Surrogate-model predictions

{"formula": "m-zirconium oxide", "case": "hydrogen-lithium pair (H_{i}–Li_{i})", "xc": "surrogate HSE06", "remark": "shallow levels aren't counted", "charge-state transition level (2+/0) referenced to the VBM [eV]": 3.71}